Values estimated by a neural network (not simulated directly):

When La2SnTe [No. 166] is calculated with ML-r2SCAN+rVV10, the formation energy per atom is -1.4 eV/atom.
When the CuAuSe (0 0 1) surface [No. 88] is calculated with ML-r2SCAN+rVV10, the ionisation energy is 5.3 eV.
We ran ML-HSE06 on Ni3Cr10O18 [P-3] and found that its predicted bandgap energy is 4.0 eV.
We ran ML-r2SCAN+rVV10 on post-perovskite CaPtO3(001) on a tetragonal SrS2(100) substrate, coincidence cell 2 (remark: this method failed a lab check) and found that its work of separation (WoS) is 1.5 J/m^2.
When monoclinic Nb2O5(111) contacted by tetragonal NbPd3(001) is calculated with ML-r2SCAN+rVV10 with HSE06 band edges (remark: this method failed a lab check), the Ec − EF at the interface is 0.3 eV.
We ran ML-r2SCAN with HSE06 band edges on the Ge(111)–ScGa2 interface (remark: this method failed a lab check) and found that its Ec − EF at the interface is 0.4 eV.
When Ca5V3O13 [P-1] is calculated with ML-r2SCAN+rVV10, the formation energy per atom is -3.0 eV/atom.
We ran ML-HSE06 on the ZnY2O4 (1 1 0) surface [No. 227] (from the bulk band edges) and found that its ionisation energy is 5.9 eV.
We ran ML-r2SCAN+rVV10 with HSE06 band edges on the Sb(0001)/LiF(001) interface and found that its Ec − EF at the interface is 6.3 eV.
We ran ML-r2SCANh on AlVBO4 [Imma] (remark: without LO-TO splitting) and found that its highest optical phonon frequency at Γ is 1024 cm-1.
When RuO2 on AlGaAs2(110) is calculated with ML-r²SCAN, the specific interfacial energy is -4.1 J/m^2.
When bcc Mo(100) on a cubic Mo3Ge(110) substrate is calculated with ML-r2SCAN+rVV10 (remark: this method failed a lab check), the work of separation (WoS) is 6.1 J/m^2.
When the point defect U_{Ba} in barite (BaSO4) (at the defect's most favorable μ limit) is calculated with ML-r2SCAN with HSE06 band edges (remark: further charges may be stable), the defect formation energy with EF halfway between the VBM and CBM is 1.8 eV.
When the GaN(10-10)–IrSn2 interface is calculated with ML-r2SCAN with HSE06 band edges (remark: this method failed a lab check), the Ec − EF at the interface is 1.3 eV.
We ran ML-r2SCAN+U+rVV10 on Cr3SeBr7 [No. 156] and found that its hole mass is 4 m₀.
When the (103) surface of Al2SiO5 [Pmmn] (from the bulk band edges) is calculated with ML-HSE06, the ionisation energy is 9.5 eV.